Mn₅In₅Sb₃Te₅As₂ (Pca2₁) was studied in ML-r²SCAN, where its bulk modulus equals 43.9 GPa.